compound; space group; method; remark; result
a-Hf₀.₈Nb₀.₂O₂.₁ on a 1L-MoSe₂ substrate; -; ML-r2SCAN with hybrid band edges; "a learned potential made the glass; this method failed a lab check"; conduction band offset (Hf₀.₈Nb₀.₂O₂.₁ relative to MoSe₂) 1.14 eV
Ga₉Tl₃Al₄AsP₁₇; R3̄, #148; ML-r2SCAN meta-GGA; -; high-frequency dielectric constant ε_∞ (r2SCAN) 11.7
TaSr₂N₃; C2/c, #15; ML-r2SCAN meta-GGA; without LO-TO splitting; ω_max(Γ) 923 cm^-1
H-terminated diamond (001) contacted by Hf₂Si; -; ML-r2SCAN with HSE06 band edges; this method failed a lab check; electron barrier height 4.75 eV